{"formula": "Gd2LaMg2O12Pr2Rh", "sg": "P2_1/c", "case": "(010)-oriented surface", "xc": "ML-r2SCAN", "work function φ [eV]": 5.06}
{"formula": "In0.3125Ga0.6875As0.8125Sb0.1875/InAs0.1875Sb0.8125 on In0.75Al0.25As(001)", "xc": "ML-HSE06 with spin–orbit coupling", "remark": "this method failed a lab check", "valence-band offset (In0.3125Ga0.6875As0.8125Sb0.1875 minus InAs0.1875Sb0.8125) [eV]": -0.63}